| crystal | space group | case | method | remark | result |
|---|---|---|---|---|---|
| Rb2BaPu2O7 (rubidium barium plutonium oxide) | I4/mmm | - | ML-DFT (PBEsol) | - | shear modulus 39.3 GPa |
| AuCu2Li2K3Cs4Cl12 | P-1 | - | ML-r2SCAN+rVV10 | - | hole effective mass 13.5 mₑ |
| (110) intermetallic Y6Co2Hg surface | Immm | - | ML-r2SCAN meta-GGA | - | vacuum work function 3.31 eV |
| Sc10SrPo3P2S7 | Pma2 | - | ML-HSE06 hybrid DFT | - | estimated band gap E_g 0.00 eV |
| V6CoPd | Cmcm | - | ML-r2SCAN meta-GGA | - | average linear thermal expansivity at T = 300 K 8.1 ×10⁻⁶ K⁻¹ |
| Hg4MnO6 (mercury manganese oxide) | R-3c | (11-20)-oriented surface, from the bulk band edges | ML-HSE06 hybrid DFT | - | ionization energy 6.61 eV |
| Fe0.45Co0.27Ni0.15B0.13 metallic glass | - | - | ML-r2SCAN meta-GGA | a learned potential made the glass; the modulus is about 15% above a fully relaxed glass's | Young's modulus 156 GPa |
| BP | P6_3mc | beryllium at the boron position, in the growth limit that most favours this defect | ML-r2SCAN with HSE06 band edges | further charges may be stable | defect formation energy at mid-gap 0.53 eV |
| a-Mg0.06Ga0.05As0.17Te0.72 | - | - | ML-r2SCAN+rVV10 | a learned potential made the glass | volumetric mass density 5.41 g/cm^3 |
| P42/nmc HfO2(001) on Pmn21 Ag3PS4(100), fit 2 | - | - | ML-r2SCAN+rVV10 with HSE06 band edges | - | valence band offset ΔE_v (positive if lower in Ag3PS4) -2.44 eV |
| BaSO4 | I-4 | nitrogen at the oxygen position, in the growth limit that most favours this defect | ML-r2SCAN with HSE06 band edges | further charges may be stable | defect formation energy at mid-gap 2.71 eV |
| Ba3CdSi2 (barium cadmium silicide) | P2_1/c | (10-2)-oriented surface | ML-RPBE | - | oxygen adsorption energy calculated with the RPBE functional -1.52 eV |